These calculated values have been blurred a little, so none is exact

Formula, Space group, System, Theory, Remark, Result
diamond cubic Si, Fd-3m, O interstitial and one Se atom in place of a host Si atom on neighbouring sites, approximate HSE06, -, binding energy (Fermi level at mid-gap) 0.31 eV
monoclinic HfO2, -, complex of tin in place of one hafnium atom and a copper atom at an interstitial site, approximate HSE06, -, binding energy (positive if they attract) (Sn_Hf(0) + Cu_i(+3) → Sn_Hf–Cu_i(+3)) -0.09 eV
α-Al2O3, R-3c, Zn on Al's site next to a vacancy of Al, approximate HSE06, Zn_Al–v_Al(0) can rearrange into a lower defect; Zn_Al–v_Al can rearrange into a lower defect; v_Al can rearrange into a lower defect, neutral binding energy 0.38 eV